Calculated results with some random noise added

The 1NN complex of substitutional In on the Hf site with Mg on the Hf sublattice in monoclinic HfO2 (P21/c) was studied in approximate HSE06, where its binding energy (positive if they attract) (In_Hf(-1) + Mg_Hf(-2) → In_Hf–Mg_Hf(-3)) equals -0.36 eV.